Within ML-r2SCAN, a Ga2NO4(321) slab [Im-3m, no. 229] is found to have a predicted surface gap of 1.34 eV.
Within ML-r2SCAN+U, CoCa2AsO6 [P2_1/c, no. 14] is found to have an elastic constant C12 of 124 GPa.
The (001) surface of Ba9Si6Ge9Te3Se7 [I-42m] was studied in ML-r2SCAN+rVV10, where its directionally averaged tensile surface stress equals 0.33 N/m.
C7I8N2O [P2_1/c, no. 14] was studied in ML-r2SCAN + spin-orbit coupling, where its coefficient α of the linear-in-k spin splitting in the conduction band equals 0.0000 eV Å.
Within ML-r2SCAN+rVV10, La4SiP2Se [P2/m, no. 10] is found to have a reflectance at a wavelength of 650 nm of 30.0 %.
Within ML-r2SCAN+U, RhCr2FeCu2O7 [R3m, no. 160] is found to have a predicted min. direct gap of 0.91 eV.
CaSr2B6O12 [R-3, no. 148] was studied in ML-r2SCAN, where its elastic constant C11 equals 176 GPa.
Sr2TeS [C2/m, no. 12] (for T = 300 K) was studied in ML-r2SCAN+rVV10, where its κ_lat equals 4.3 W m⁻¹ K⁻¹.
YSrGe3 [Cmcm, no. 63] was studied in ML-r2SCAN, where its light transmittance τ_v of a 10 nm layer equals 33.5 %.
Within ML-r2SCAN, Pd2N [P4/mmm] is found to have an E of 127 GPa.
Within ML-r2SCAN+U, La3MnB5O14 [P321] is found to have a CB1–CB2 separation within the CBM spin channel of 0.01 eV.
Within ML-r2SCAN, a neutral O vacancy in MgHfO3 [R-3] is found to have a change in net magnetic moment per vacancy of 0.000 Bohr magnetons.